# Surrogate-model predictions for possibly hypothetical materials (not calculations)

lanthanum nickel zinc silicide La₂Ni₄ZnSi₃ in P4̄m2 | ML-r2SCAN | bandwidth of hyperbolic dispersion 0.000 eV
Cs2Sc2Sb2Se in I4/mmm | ML-r²SCAN+rVV10 | bandwidth of hyperbolic dispersion 0.000 eV
yttrium tin germanide Y₃Sn₄Ge₄ in C2/m | ML-r2SCAN | bandwidth of hyperbolic dispersion 0.000 eV
Ca-Au-Rb compound CaAu₃Rb in P4/nmm | ML-r2SCAN | bandwidth of hyperbolic dispersion 0.001 eV